Estimates, from a fitted model

# ML-estimated fundamental band gap [eV]
LiGa0.19Te2In0.81 = 1.78
Cu2N0.1O0.9 = 2.33
In3.6As0.4S3 = 1.47
Sn2SbO0.8Te1.2I3 = 1.25
GeB0.05C0.95 = 2.25
Cu3Bi6O10Cl (Pnma) = 1.88
OsIn4P4 = 0.99
Ti0.3Ge0.7Br4 = 2.64
FeTe0.12CuSe1.88 = 0.19
AgFe(SiO3)2 = 2.36
ZnCs2S4Ge = 3.55
Sr0.08Pb0.92Se = 0.36
Al0.512Mn0.128In0.13Ga0.23N = 3.41
Cd0.01Be0.99S = 4.29
In2Bi3Te7I = 0.63
TlYb(AsTe3)2 = 0.29
SbN6O8Cl5 = 3.04
Fe0.9In0.1I2 = 3.69
In4GeSb2Te = 0.25
Ag3Te1.92Se0.08Au = 0.55
Rb2CeTa2PtO10 = 2.19
LaAgTe2 = 1.18
Ir1.75Sm0.25S3 = 0.80
Al1.25Fe0.75O3 = 2.55